A fitted model's guesses for materials that may not exist (not calculations)

LaZn3In9 in C2/m, no. 12 was studied in ML-r²SCAN, where its interband ε2 (1.5 eV) equals 44.
Within ML-r²SCAN, Zr8Pd3Au in P4/mmm, no. 123 is found to have an interband ε2 (1.5 eV) of 33.
BaPt2SnBi in P2_1/m, no. 11 was studied in ML-r²SCAN+rVV10, where its interband ε2 (1.5 eV) equals 22.
Within ML-r²SCAN, Pd6In5Cr in Immm, no. 71 is found to have an interband ε2 (1.5 eV) of 14.
Within ML-r²SCAN, Zr4Sb2SeP in P-3m1, no. 164 is found to have an interband ε2 (1.5 eV) of 21.
Within ML-r²SCAN, PdInCu14 in P4/mmm, no. 123 is found to have an interband ε2 (1.5 eV) of 9.
Mg6Bi3P2Rh5 in P4/mmm, no. 123 was studied in ML-r²SCAN, where its interband ε2 (1.5 eV) equals 18.
La4AgGa3 in Pmm2, no. 25 was studied in ML-r²SCAN, where its interband ε2 (1.5 eV) equals 24.
Pr4Mg3InRh8 in Fm-3m, no. 225 was studied in ML-r²SCAN, where its interband ε2 (1.5 eV) equals 22.
Within ML-r²SCAN, Y6Pa6CoAs10 in P-62m, no. 189 is found to have an interband ε2 (1.5 eV) of 13.
Within ML-r²SCAN, Ba2AgZnGa2 in P-6m2, no. 187 is found to have an interband ε2 (1.5 eV) of 19.
Within ML-r²SCAN, LaCaAu2Zn2 in P6_3/mmc, no. 194 is found to have an interband ε2 (1.5 eV) of 17.